Learned estimates of DFT results for possibly hypothetical materials (not simulated directly).

ML-r2SCAN+rVV10 run on Br1 Li1 O2 in No. 138 finished: CBM effective mass = 0.77 mₑ